Predictions of a model fitted to DFT for known or invented materials:

ML-r²SCAN run on intermetallic Ti3Ga (P4_2/n, tetragonal), (110) surface finished: adsorption energy of OH by r2SCAN = -2.32 eV
ML-r²SCAN run on Pt2RhSb3 (P-3m1, trigonal), (0001) surface finished: adsorption energy of H by r2SCAN = 0.02 eV
ML-RPBE run on Ce2P (P-62m), (11-21) surface finished: adsorption energy of H by RPBE = -0.83 eV
ML-r²SCAN run on MoO6SiZn (P-42_1m, tetragonal), (001) surface finished: adsorption energy of O by r2SCAN = 3.85 eV
ML-BEEF-vdW, on RPBE's structures run on intermetallic BaW (Cmmm, orthorhombic), (010) surface finished: adsorption energy of O by BEEF-vdW = -1.98 eV
ML-RPBE run on Y8MgCoIr4Rh4 (P4/mmm), (201) surface finished: adsorption energy of N by RPBE = -1.08 eV
ML-RPBE run on lanthanum iron silicide La2FeSi3 (Fmmm, orthorhombic), (113) surface finished: adsorption energy of N by RPBE = -1.01 eV
ML-RPBE run on BaNO2Ta (Pmc2_1, orthorhombic), (010) surface finished: adsorption energy of H by RPBE = 0.08 eV
an ML model of the study of adsorption in HSE06 (starting from r²SCAN's structures) run on intermetallic ScZrNi2 (Fm-3m, cubic), (110) surface finished: adsorption energy of CO by HSE06 = -2.24 eV
ML-RPBE run on Ba8As4OF2 (I4/mmm), (411) surface finished: adsorption energy of H by RPBE = 0.07 eV
ML-r²SCAN run on CaO3Si (Pnma, orthorhombic), (001) surface finished: adsorption energy of CO by r2SCAN = -0.44 eV
ML-RPBE run on Tm2SnIr3 (R-3m), (01-12) surface finished: adsorption energy of O by RPBE = -1.04 eV